Approximate values from a learned model for materials that may not exist (not simulated directly)

* AgMg(110) on BaO(001) (rock salt structure): ML-r2SCAN+rVV10 (remark: this method failed a lab check) work of separation 0.72 J/m²